Estimates, from a fitted model

Each compound, then its ML-estimated melting temperature T_m [kelvins]
Sr$_2$Bi$_2$S$_5$ = 1323
ordered Al$_{0.75}$In$_{0.25}$ = 740
S$_9$Sb$_4$Tm$_2$ = 1085
MoTe$_5$ = 874
SrAl = 1124
La$_3$Si$_2$ = 1658
SmYO$_3$ = 2478
ScIn$_2$AgSe$_5$ = 1211
KBe$_2$F$_5$ = 806
MnFeSb$_6$ = 900
HfS = 2474
DyCo6In6 = 1319
SiAu = 958
hexagonal Pt$_5$S (P6/mmm) = 1451
K3LaF6 = 1242
cubic sodium auride (Pm$\bar{3}$m) = 928
monoclinic Eu$_5$Ru$_2$S$_{12}$ (C2/m) = 1577
Cu$_2$ZnSrS$_4$ = 1209
Tl$_3$SbSe$_3$ = 624
KTaSe$_3$ = 1222
Na$_8$GeSb$_4$ = 945
RbSr$_4$(BN$_2$)$_3$ = 1529
V$_{17}$Si$_{31}$ = 1939
NaGeNO = 1471
FeBr = 850
La$_4$Mg$_2$SiS$_{10}$ = 1647
tetragonal GaOs$_3$ (P4/mbm) = 2000
F$_2$ = 78.0
CaMg(GeO$_3$)$_2$ = 1675
rhombohedral Sr$_2$Al$_{17}$ (R$\bar{3}$m) = 1086
Au$_3$Hg$_2$Se$_2$ = 807
selenium tetrafluoride = 250